# A fitted model's guesses for known or invented materials (not first-principles results)

When the ZnTe/MgS heterojunction, strained to InP (001) is calculated with ML-HSE06+SOC (remark: this method failed a lab check), the VBM of ZnTe relative to MgS is 2.4 eV. We ran ML-HSE06+SOC on the In₀.₀₆₂₅Ga₀.₉₃₇₅Sb/In₀.₆₈₇₅Ga₀.₃₁₂₅As₀.₆₈₇₅Sb₀.₃₁₂₅ heterojunction, strained to InSb (110) (remark: this method failed a lab check) and found that its VBM of In₀.₀₆₂₅Ga₀.₉₃₇₅Sb relative to In₀.₆₈₇₅Ga₀.₃₁₂₅As₀.₆₈₇₅Sb₀.₃₁₂₅ is 0.2 eV.